Machine-learning estimates, not calculations

[surrogate HSE06] monoclinic HfO2, In at a site normally held by Hf in the first coordination shell of one Fe atom in an interstitial position: defect-pair binding energy for In_Hf(-1) + Fe_i(+3) → In_Hf–Fe_i(+2) = 1.11 eV
[estimated HSE06] 4H-SiC, O substituting for C immediately neighbouring In substituting for Si: binding energy (Fermi level at the conduction band's bottom) = 1.15 eV